Estimates from a network trained on simulations for known or invented materials (not first-principles results).

ML-r²SCANh run on ordered Be2CuSi0.5Sn0.5P3 in No. 2 finished: high-frequency dielectric constant = 11.5
ML-r²SCAN run on SrScPt2Cu in I-4m2 finished: ΔE_f = -0.84 eV per atom
ML-r²SCAN+rVV10 run on (010) PdSiTe surface in No. 29 finished: γ_surf = 0.62 J m⁻²
ML-r²SCAN run on AlAsO4 (aluminum arsenate) in No. 20, (110) slab, from the bulk band edges finished: ionization potential = 9.25 eV
ML-r²SCAN run on (100) TiGe2Te2Pd surface in No. 25 finished: WF = 4.72 eV
ML-r²SCAN run on amorphous B72N21O7 at 2.511 g/cm³ (remark: a learned potential made the glass) finished: static dielectric constant = 11.8
ML-r²SCAN run on Ba2Zn4Pd3Pt3 in No. 8 finished: estimated bandgap energy = 0.00 eV
ML-HSE06 run on LaIr2GaGe in P4/nmm finished: estimated bandgap energy = 0.00 eV